# Estimates from a network trained on simulations for materials that may not exist (not first-principles results)

| Compound | Symmetry | System | Functional | Remark | Result |
|---|---|---|---|---|---|
| Ag₄Cu₉Ga₂₄Zn₂ | #82 | - | ML-r2SCAN | - | energy of formation -0.01 eV/atom |
| β-Al₀.₅In₀.₂₅Ga₁.₂₅O₃/β-(Al₀.₇₅In₀.₂₅)₂O₃ interface on β-In₀.₂₅Ga₁.₇₅O₃(001) | - | - | an ML model of a dielectric-dependent hybrid+SOC | this method failed a lab check | hole barrier from the first layer into the second 0.38 eV |
| SnCCl₃F₃ | #14 | (110) facet | ML-r2SCAN | - | ionization energy 7.90 eV |
| Ga4SnSe7 | Pc | - | ML-HSE06 | - | predicted band gap 2.61 eV |
| NbTl₃Te₄ | #217 | diffusion of interstitial thallium, ion charge: 1, path: the easiest | ML-HSE06 on a learned potential's paths | - | migration barrier 0.14 eV |
| Fm3̄m magnesium oxide (100)/P3̄m1 Cs₂PtC₂(101̄0) heterojunction | - | - | ML-r2SCAN+rVV10 with HSE06 band edges | - | valence offset (film less substrate) -3.88 eV |
| SrAgCl₃ | #148 | (0001) facet | ML-r2SCAN+rVV10 | - | ionization energy 7.23 eV |
| BeMgTe₂ | #156 | hafnium-on-magnesium substitution | ML-r2SCAN+rVV10 with HSE06 band edges | further charges may be stable | transition level above valence band (+1/0) 1.68 eV |
| SnBa₃As₃ | #9 | neutral vacant barium site, Ba-rich | ML-r2SCAN+rVV10 | - | defect formation energy 4.02 eV |
| interface between VNi₃ and CdZnTe₂(110) | - | - | ML-r2SCAN with HSE06 band edges | this method failed a lab check | electron barrier 0.41 eV |
| Ag2Ga2SeTe3 | C2 | - | ML-r2SCANh | without LO-TO splitting | top optical phonon 229 cm-1 |
| In₇AlAs₄P₄ | #14 | - | ML-r2SCAN+rVV10 | - | energy of formation -0.36 eV/atom |
| a-SiO₂ with a crystalline W₃Sc metal gate | - | - | ML-r2SCAN | a learned potential made the glass | unrelaxed work of separation 2.99 J/m² |
| PuRbO₃ | #221 | - | ML-r2SCAN | - | mean electron mass 2.64 m_e |
| LuB2 on Si(110) | - | - | ML-r2SCAN | - | interface energy 1.18 J/m² |
| MoRbO₃F | #11 | - | ML-r2SCAN | - | hole mass 8.9 m_e |
| amorphous Zr43Y42Al15 | - | - | ML-r2SCAN | a learned potential made the glass; the modulus is about 15% above a fully relaxed glass's | Young's modulus 56 GPa |
| Au3Si4 | Pnma | (211) surface | ML-r2SCAN | - | work function 4.82 eV |
| amorphous As24Ge18Ga12Se46 | - | - | ML-r2SCAN+rVV10 | a learned potential made the glass | Young's modulus 27.8 GPa |
| NiP on 6H-SiC(0001) | - | - | ML-r2SCAN with HSE06 band edges | this method failed a lab check | electron barrier 0.93 eV |
| Ga₂MgS₄ | #66 | - | ML-DD-RSH-CAM with spin-orbit coupling | - | predicted band gap 4.07 eV |
| K2CuAs | Cmcm | - | ML-r2SCAN | - | mean electron mass 0.40 m_e |
| GaNd₃K₄Te₈ | #43 | Ga–K antisite pair, charge: 0 | ML-r2SCAN | - | energy to exchange two nearby atoms 1.99 eV |
| interface between VIr and silicon(100) | - | - | ML-r2SCAN | - | interface energy 0.46 J/m² |
| Nb₄Hf₂Ge | #164 | - | ML-r2SCAN | - | predicted band gap 0.00 eV |
| SiMn3Pt12 | P4/mmm | (110) surface | ML-r2SCAN | - | adsorption energy of H by r2SCAN -0.63 eV |
| Rb3VTe4 | I-42m | - | ML-r2SCAN | - | electronic permittivity by r2SCAN 5.42 |
| Na2Se2 | P63/mmc | - | ML-r2SCAN+rVV10 | - | mean electron mass 0.29 m_e |
| monolayer molybdenum diselenide/niobium diselenide interface | - | - | ML-r2SCAN+rVV10 with HSE06 band edges | this method failed a lab check | electron barrier 1.63 eV |
| SnGe₄Se₉ | #150 | (101̄0) facet | ML-r2SCAN | - | surface energy 0.20 J/m2 |
| melt-quenched amorphous Mg₂₃.₂Si₁₉O₅₀.₈N₆.₉ | - | - | an ML model of a learned potential | - | density 2.74 g/cm³ |
| interface between hafnium carbide and c-BN(001) | - | - | ML-r2SCAN with HSE06 band edges | this method failed a lab check | electron barrier 2.93 eV |